Estimates for ideal, clean interfaces

Pnma Sb2Se3(100) on P43212 Cu2S(100)
functional: surrogate r²SCAN+rVV10
work of separation per unit area: 0.5 J/m²

CoGe₂(201) (Cmce)/Sr(0001) (P6₃/mmc)
functional: surrogate r²SCAN+rVV10
work of separation per unit area: 1.94 J/m²

KLaO₂(0001) (R3̄m)/ZnS(111)B (F4̄3m)
functional: surrogate r²SCAN+rVV10
work of separation per unit area: 1.03 J/m²

Be(0001) on TiSi(001) (FeB structure)
functional: surrogate r²SCAN+rVV10
remark: this method has passed no lab check, and failed one on pairs that react
interface separation energy: 2.46 J/m²

interface between Be(0001) and TaN(110) (rock salt type)
functional: surrogate r²SCAN+rVV10
remark: this method has passed no lab check, and failed one on pairs that react
interface separation energy: 3.25 J/m²

In(101) on C-ended Ti3AlC(111) (antiperovskite structure)
functional: surrogate r²SCAN+rVV10
remark: this method has passed no lab check, and failed one on pairs that react
interface separation energy: 2.11 J/m²

YAg(111) (Pm3̄m)/ZrSi(001) (Cmcm)
functional: surrogate r²SCAN+rVV10
work of separation per unit area: 2.24 J/m²

CaAg(010) (Cmcm)/SnO₂(101) (P4₂/mnm)
functional: surrogate r²SCAN+rVV10
remark: this method failed a lab check: work of separation
work of separation per unit area: 2.93 J/m²

Fd-3m YNi2(100) on P42/nmc HgI2(001)
functional: surrogate r²SCAN+rVV10
remark: this method failed a lab check: work of separation
work of separation per unit area: 2.06 J/m²

Pd₂Si(0001) (P6̄2m)/BP(111)B (F4̄3m)
functional: surrogate r²SCAN+rVV10
remark: this method failed a lab check: work of separation
work of separation per unit area: 2.58 J/m²

Pt₂Ge(101̄0) (P6̄2m)/CdGeAs₂(110) (I4̄2d)
functional: surrogate r²SCAN+rVV10
remark: this method failed a lab check: work of separation
work of separation per unit area: 1.92 J/m²

MgB₂(0001) (P6/mmm)/OsP₂(010) (Pnnm)
functional: surrogate r²SCAN+rVV10
remark: this method failed a lab check: work of separation
work of separation per unit area: 3.49 J/m²

Pnma La2TiO5(001) on F-43m ScPtSb(110)
functional: surrogate r²SCAN+rVV10
work of separation per unit area: 1.52 J/m²

Pnma P2O5(100) on Ia-3 AgSbF6(110)
functional: surrogate r²SCAN+rVV10
work of separation per unit area: 0.32 J/m²

TiSi₂(010) (Fddd)/Ta₂Se(001) (P4/nmm)
functional: surrogate r²SCAN+rVV10
work of separation per unit area: 0.59 J/m²

Cmcm LaRh(010) on P63/mmc MnBi(10-10)
functional: surrogate r²SCAN+rVV10
work of separation per unit area: 1.51 J/m²

interface between Re(0001) and calcite-type CaCO₃(101̄4)
functional: surrogate r²SCAN+rVV10
remark: this method failed a lab check: a work of adhesion's change between two substrates
interface separation energy: 0.97 J/m²

GeO₂(101̄0) (P3₁21)/CaPtF₆(011̄2) (R3̄)
functional: surrogate r²SCAN+rVV10
work of separation per unit area: 1.49 J/m²

YSi(010) (Cmcm)/Nb₃Ge(100) (Pm3̄n)
functional: surrogate r²SCAN+rVV10
work of separation per unit area: 2.54 J/m²

PdCoO₂(0001) (R3̄m)/Li₂Se(110) (Fm3̄m)
functional: surrogate r²SCAN+rVV10
remark: this method failed a lab check: work of separation
work of separation per unit area: 1.86 J/m²

RuO₂(100) (P4₂/mnm)/NbB₂(101̄1) (P6/mmm)
functional: surrogate r²SCAN+rVV10
work of separation per unit area: 3.07 J/m²

Ti₂AlN(101̄0) (P6₃/mmc)/Rh(110) (Fm3̄m)
functional: surrogate r²SCAN+rVV10
work of separation per unit area: 3.36 J/m²

TiO(001) (C2/m)/Er₂O₂Se(0001) (P3̄m1)
functional: surrogate r²SCAN+rVV10
remark: this method failed a lab check: work of separation
work of separation per unit area: 2.26 J/m²

P-3m1 HfTe2(0001) on Pm-3m LaSn3(111)
functional: surrogate r²SCAN+rVV10
work of separation per unit area: 0.54 J/m²

Pm-3m LaPb3(111) on Fm-3m PaN(100)
functional: surrogate r²SCAN+rVV10
work of separation per unit area: 1.6 J/m²

HfSi₂(021) (Cmcm)/Hf₅Al₃N(101̄0) (P6₃/mcm)
functional: surrogate r²SCAN+rVV10
work of separation per unit area: 3.2 J/m²

CoSi₂(110) (Fm3̄m)/LaTaO₄(001) (P2₁/c)
functional: surrogate r²SCAN+rVV10
remark: this method failed a lab check: work of separation
work of separation per unit area: 0.87 J/m²

Ta(100) (Im3̄m)/MgIn₂S₄(100) (Fd3̄m)
functional: surrogate r²SCAN+rVV10
remark: this method failed a lab check: work of separation
work of separation per unit area: 2.86 J/m²

LaPd₃(110) (Pm3̄m)/SrAgP(101̄0) (P6₃/mmc)
functional: surrogate r²SCAN+rVV10
remark: this method failed a lab check: work of separation
work of separation per unit area: 1.68 J/m²

Ta(110) on LaPO4(001) (monazite structure)
functional: surrogate r²SCAN+rVV10
remark: this method failed a lab check: a work of adhesion's change between two substrates
interface separation energy: 1.21 J/m²

SmRh(110) (Pm3̄m)/MoO₂(101̄) (P2₁/c)
functional: surrogate r²SCAN+rVV10
work of separation per unit area: 2.57 J/m²

PbS(100) (Fm3̄m)/SrZrO₃(100) (Pm3̄m)
functional: surrogate r²SCAN+rVV10
work of separation per unit area: 1.33 J/m²